Machine-learning estimates, not calculations

Task: estimate the surrogate r²SCAN+rVV10 result for I4/mmm ZrH2(101) on I-42m Cu2HgGeS4(110) (remark: this method failed a lab check: work of separation).
Answer: work per unit area to separate the interface into two free surfaces 1.37 J m⁻²

Task: estimate the surrogate r²SCAN+rVV10 result for P-43n Ag3PO4(110) on Fm-3m SrF2(110).
Answer: work per unit area to separate the interface into two free surfaces 0.83 J m⁻²

Task: estimate the surrogate r²SCAN+rVV10 result for W(110) on Al2SiO5(101) (andalusite structure) (remark: this method failed a lab check: a work of adhesion's change between two substrates).
Answer: reversible work per unit area to separate the interface into two free surfaces 1.42 J m⁻²

Q: What does surrogate r²SCAN+rVV10 give for Fm-3m PaN(100) on Pbcn Mo2C(111)?
A: The work per unit area to separate the interface into two free surfaces is 3.55 J m⁻².

Task: estimate the surrogate r²SCAN+rVV10 result for the RuAl(100)/InGaAs2(100) [zincblende (110)] interface (remark: this method failed a lab check: work of separation).
Answer: work per unit area to separate the interface into two free surfaces 3.82 J m⁻²

Task: estimate the surrogate r²SCAN+rVV10 result for the Nb3B2(110)/HfTe2(0001) interface.
Answer: work per unit area to separate the interface into two free surfaces 1.74 J m⁻²

Task: estimate the surrogate r²SCAN+rVV10 result for P63/mmc MoTe2(0001) on I4/mmm Pr2O2Te(101).
Answer: work per unit area to separate the interface into two free surfaces 0.32 J m⁻²

Q: What does surrogate r²SCAN+rVV10 give for the hexagonal CdS(10-10)/AgAuF4(112) interface?
A: The work per unit area to separate the interface into two free surfaces is 0.9 J m⁻².

Q: What does surrogate r²SCAN+rVV10 give for Cr(110) on ZrSi(111) (FeB structure) (remark: this method has passed no lab check, and failed one on pairs that react)?
A: The reversible work per unit area to separate the interface into two free surfaces is 3.43 J m⁻².

Q: What does surrogate r²SCAN+rVV10 give for the HfB2(10-11)/Ta2C(0001) interface?
A: The work per unit area to separate the interface into two free surfaces is 4.85 J m⁻².

Task: estimate the surrogate r²SCAN+rVV10 result for the α-W(100)/Li(100) interface.
Answer: work per unit area to separate the interface into two free surfaces 2.23 J m⁻²

Task: estimate the surrogate r²SCAN+rVV10 result for the Ti2AlC(0001)/TaSe3(10-1) interface.
Answer: work per unit area to separate the interface into two free surfaces 2.71 J m⁻²

Q: What does surrogate r²SCAN+rVV10 give for the Ni3Se2(10-11)/YIr2(100) interface?
A: The work per unit area to separate the interface into two free surfaces is 2.26 J m⁻².

Task: estimate the surrogate r²SCAN+rVV10 result for the Ti3O(10-10)/NdMg2(111) interface.
Answer: work per unit area to separate the interface into two free surfaces 2.48 J m⁻²

Task: estimate the surrogate r²SCAN+rVV10 result for P6/mmm YCu5(0001) on P-3m1 Ge2Sb2Te5(0001) (remark: this method failed a lab check: work of separation).
Answer: work per unit area to separate the interface into two free surfaces 1.43 J m⁻²

Task: estimate the surrogate r²SCAN+rVV10 result for the YF3(101)/CsN3(100) interface.
Answer: work per unit area to separate the interface into two free surfaces 0.59 J m⁻²

Q: What does surrogate r²SCAN+rVV10 give for Pm-3m HoTl(100) on R-3c LaCuO3(01-12)?
A: The work per unit area to separate the interface into two free surfaces is 6.57 J m⁻².

Q: What does surrogate r²SCAN+rVV10 give for the NdS(100)/BaNb4O6(001) interface?
A: The work per unit area to separate the interface into two free surfaces is 2.14 J m⁻².

Task: estimate the surrogate r²SCAN+rVV10 result for the cubic HfO2(111)/SiC2N4(111) interface.
Answer: work per unit area to separate the interface into two free surfaces 1.29 J m⁻²

Task: estimate the surrogate r²SCAN+rVV10 result for the NbAs(001)/Mo2N(101) interface.
Answer: work per unit area to separate the interface into two free surfaces 4.73 J m⁻²

Q: What does surrogate r²SCAN+rVV10 give for I-43d Sc4C3(110) on Fd-3m Lu2Sn2O7(110)?
A: The work per unit area to separate the interface into two free surfaces is 2.98 J m⁻².

Task: estimate the surrogate r²SCAN+rVV10 result for the LiPd(10-10)/NbSe2(0001) interface.
Answer: work per unit area to separate the interface into two free surfaces 1.81 J m⁻²

Q: What does surrogate r²SCAN+rVV10 give for the CsN3(100)/CaF2(111) interface?
A: The work per unit area to separate the interface into two free surfaces is 0.35 J m⁻².

Q: What does surrogate r²SCAN+rVV10 give for the Zr5Si3(0001)/rhombohedral InSe(0001) interface (remark: this method failed a lab check: work of separation)?
A: The work per unit area to separate the interface into two free surfaces is 2.17 J m⁻².